Surrogate-model predictions

HfZrO4 in Pc, nearest-neighbour configuration of the Al-on-Zr substitution and Fe at a site normally held by Zr, an ordered alloy
functional: ML-HSE06
remark: shallow levels aren't counted
+2/+1 level, VBM-referenced: 0.41 eV